Machine-learning estimates for known or invented materials (not simulated directly)

When Ca6MgGeN6 (P-1) is calculated with ML-DFT (r2SCAN), the vibrational free energy (600 K) is -62 meV/atom. When Cu6TaVTe8 (P-42m) is calculated with ML-r2SCAN+rVV10, the transverse sound speed is 1.9 km/s.